Estimates for ideal, clean interfaces

surrogate r2SCAN+rVV10 predicts that cuprite Cu2O(110)/cation-ordered rock-salt Li3NbO4(110) has an interface separation energy of 1.39 J/m^2.
surrogate r2SCAN+rVV10 gives full-Heusler Co2FeAl(111)/hexagonal MnSb(10-11) an interface separation energy of 3.57 J/m^2.
surrogate r2SCAN+rVV10 predicts that face-centered cubic Au(111)/cubic Ni3Ge(111) has an interface separation energy of 2.78 J/m^2.
surrogate r2SCAN+rVV10 gives R-3c GaF3(01-12) on P4/nmm Ba2OTe(001) an interface separation energy of 0.52 J/m^2.
surrogate r2SCAN+rVV10 predicts that hexagonal Ho(0001)/orthorhombic CsCuO(110) (remark: this method failed a lab check: work of separation) has an interface separation energy of 0.85 J/m^2.
surrogate r2SCAN+rVV10 gives tetragonal CuAu(001)/rhombohedral RbHoS2(10-14) (remark: this method failed a lab check: work of separation) an interface separation energy of 1.34 J/m^2.
surrogate r2SCAN+rVV10 predicts that P4/mmm PdHg(101) on P3121 Te(10-10) (remark: this method failed a lab check: work of separation) has an interface separation energy of 0.97 J/m^2.
surrogate r2SCAN+rVV10 predicts that cubic TiRu(111)/hexagonal TiB2(0001) has an interface separation energy of 5.23 J/m^2.
surrogate r2SCAN+rVV10 predicts that cubic ZrRu(111)/tetragonal BaTiO3(210) (remark: this method failed a lab check: work of separation) has an interface separation energy of 2.22 J/m^2.
surrogate r2SCAN+rVV10 predicts that Cu3Au-type HfIr3(100)/hexagonal CuS(0001) has an interface separation energy of 3.25 J/m^2.
surrogate r2SCAN+rVV10 gives hexagonal YGa2(10-11)/tetragonal CoSn2(100) an interface separation energy of 1.57 J/m^2.
surrogate r2SCAN+rVV10 predicts that tetragonal Zr2Si(001)/rhombohedral PtTe(0001) has an interface separation energy of 2.46 J/m^2.
surrogate r2SCAN+rVV10 gives Im-3m Nb(100) on Pm-3m RbCaF3(110) (remark: this method failed a lab check: work of separation) an interface separation energy of 0.87 J/m^2.
surrogate r2SCAN+rVV10 gives MgCu2-type YNi2(111)/body-centered tetragonal Pa(110) an interface separation energy of 3.6 J/m^2.
surrogate r2SCAN+rVV10 predicts that cubic MgAu(110)/hexagonal Zr(10-10) has an interface separation energy of 2.63 J/m^2.
surrogate r2SCAN+rVV10 predicts that hexagonal Hf2S(10-10)/cubic SnTe(100) (remark: this method failed a lab check: work of separation) has an interface separation energy of 1.52 J/m^2.
surrogate r2SCAN+rVV10 predicts that tetragonal Co2B(110)/cubic TiN(100) has an interface separation energy of 2.88 J/m^2.
surrogate r2SCAN+rVV10 gives monoclinic BiO2(111)/rhombohedral RbTmO2(10-14) an interface separation energy of 1.34 J/m^2.
surrogate r2SCAN+rVV10 gives Pnma TiB(101) on Fd-3m YIr2(100) an interface separation energy of 4.14 J/m^2.
surrogate r2SCAN+rVV10 gives hexagonal TaSi2(10-10)/cubic CoGa(110) an interface separation energy of 3.17 J/m^2.
surrogate r2SCAN+rVV10 gives P63/mmc Ti(0001) on P63/mmc MoS2(0001) (remark: this method failed a lab check: work of separation) an interface separation energy of 2.14 J/m^2.
surrogate r2SCAN+rVV10 gives a film of Mg(0001) on LiYF4(101) (remark: this method failed a lab check: a work of adhesion's change between two substrates) a work of interfacial separation per unit area of 0.37 J/m^2.
surrogate r2SCAN+rVV10 predicts that rhombohedral Ni3C(10-14)/body-centered cubic V(100) has an interface separation energy of 5.95 J/m^2.
surrogate r2SCAN+rVV10 predicts that cubic YNiBi(110)/trigonal BeF2(10-11) has an interface separation energy of 0.99 J/m^2.
surrogate r2SCAN+rVV10 gives tetragonal CuInSe2(110)/rhombohedral CuRhO2(10-14) an interface separation energy of 0.94 J/m^2.
surrogate r2SCAN+rVV10 gives trigonal PtSe2(0001)/body-centered cubic Na(111) an interface separation energy of 1 J/m^2.
surrogate r2SCAN+rVV10 gives cubic LuRh2(110)/cubic InSb(110) (remark: this method failed a lab check: work of separation) an interface separation energy of 2.43 J/m^2.
surrogate r2SCAN+rVV10 gives cubic ScB12(111)/D0a Cu3Al(100) an interface separation energy of 4.08 J/m^2.
surrogate r2SCAN+rVV10 predicts that P42/n Zr3Ge(100) on P4/nmm AgLaOS(001) (remark: this method failed a lab check: work of separation) has an interface separation energy of 3.1 J/m^2.
surrogate r2SCAN+rVV10 gives face-centered cubic Pd(111)/hexagonal Hf5Al3N(10-10) an interface separation energy of 4.82 J/m^2.
surrogate r2SCAN+rVV10 gives P63/mmc GaS(0001) on F-43m SiC(111)B an interface separation energy of 0.57 J/m^2.
surrogate r2SCAN+rVV10 gives Cmcm BaPd(010) on P-6m2 WN(0001) an interface separation energy of 2.9 J/m^2.